At the ML-r²SCAN level, BaCaCr₆S₁₁ [P3m1, trigonal] (for T = 300 K) shows a lattice heat conductivity of 4 W/mK. At the ML-r2SCAN+rVV10 level, CaAl₃Cu₂RuI₄ [P1̄, triclinic] (for T = 300 K) shows a lattice heat conductivity of 1.0 W/mK. At the ML-r²SCAN level, BaCaPb2S4 [P-1] (at 300 K) shows a lattice heat conductivity of 1.1 W/mK. According to ML-r2SCAN+U, C₆H₆BrCuNO₄ [P1̄, triclinic] (for T = 300 K) has a lattice heat conductivity of 1.7 W/mK. According to ML-r2SCAN+U, FeSnSbO6 [P-31c] (at 300 K) has a lattice heat conductivity of 14 W/mK. According to ML-r²SCAN, MoO₃ [P1̄, triclinic] (for T = 300 K) has a lattice heat conductivity of 5 W/mK. At the ML-r²SCAN level, SrZr3O4F6 [Pbca] (at 300 K) shows a lattice heat conductivity of 2.4 W/mK. At the ML-r2SCAN+rVV10 level, BaY₂Te₂Se₂ [P2/m, monoclinic] (for T = 300 K) shows a lattice heat conductivity of 2.9 W/mK.